| formula | symmetry | functional | shear elastic modulus [GPa] |
|---|---|---|---|
| FeNPd | P4mm, no. 99 | ML-DFT-r2SCAN | 57 |
| Nb3As | Pm-3n, no. 223 | ML-DFT-r2SCAN | 94 |
| RuSeO4 | Cmcm, no. 63 | ML-DFT-r2SCAN | 44.1 |
| CoMn2Al3 | P4/mmm, no. 123 | ML-DFT-r2SCAN | 90 |
| HfTaB3 | Cmcm, no. 63 | ML-r2SCAN+rVV10 | 247 |
| Mn4Ni4GeSi3 | Pm, no. 6 | ML-DFT-r2SCAN | 79 |
| Zr6PdSn2 | P-62m, no. 189 | ML-DFT-r2SCAN | 55 |
| Ni2ZnC3 | Pn-3m | ML-DFT-r2SCAN | 61 |